Surrogate-model predictions

Crystal  Theory  Remark  W_sep [J/m2]
Ta3AlC2 (0001) (P63/mmc) grown on BaO (100) (Fm-3m)  surrogate r2SCAN+rVV10  this method failed a lab check: work of separation  1.19
CuSe2 (001) (Pnnm) grown on TiRu (100) (Pm-3m)  surrogate r2SCAN+rVV10  -  3.9
Th (100) (Fm-3m) grown on ZnSnSb2 (110) (I-42d)  surrogate r2SCAN+rVV10  this method failed a lab check: work of separation  1.87
PdCoO2 (0001) (R-3m) grown on Al2Ge2O7 (110) (C2/c)  surrogate r2SCAN+rVV10  this method failed a lab check: work of separation  1.75